Calculated results with some random noise added

approximate r2SCAN predicts that Ar(i) in charge state 0 in Y3Al5O12 (garnet) (remark: In r2SCAN a form with the displaced host atom further from the guest, or the host further rearranged, lies up to 0.5 eV below the lowest compact form) has a long-range migration barrier (in all three dimensions) of 0.92 eV.

approximate HSE06 predicts that Sn on Ga's site next to a vacancy of N in hexagonal GaN has a pair binding energy (Sn_Ga(+1) + v_N(-1) → Sn_Ga–v_N(0)) of 1.52 eV.